Formula & Space group & System & Functional & Total energy change on exchanging the positions of two nearby atoms [eV] \\
\hline
Co3Sn2S2 & R-3m, No. 166 & Co_Sn + Sn_Co antisite pair, charge: 0 & ML-r²SCAN & 4.3 \\